About these data: all values are estimated by a machine-learned model of the named method and are neither calculated nor measured. Some random noise has been added.

Q: What is the surrogate r2SCAN segregation energy (dopant energy at the best interface site minus that inside the semiconductor) for the Bi_Ge substitutional defect at the interface of Ge(111) with an overlayer of WC (remark: an idealized interface)? A: -0.62 eV.
The surrogate r2SCAN segregation energy (best interface site versus semiconductor bulk, negative values favour pile-up) for interstitial C where NbIr (relaxed from COD 2310164) meets Si(110) (remark: an idealized interface) is about -3.2 eV.
Method: surrogate HSE06; property: pair stabilization energy (energy saved by combining two neutral defects into a neutral complex); structure: Ca on a host lattice site and one Sn atom in place of a host Ge atom side by side in germanium; value: about 0.49 eV.
Note on In(101) on TiSi-ended Mn5Si3-type Ti5Si3(0001) with F at 2.8 atoms per nm² between them (remark: this method has passed no lab check, and failed one on pairs that react): relaxed separation work with surrogate r2SCAN+rVV10 is 1.1 J/m².
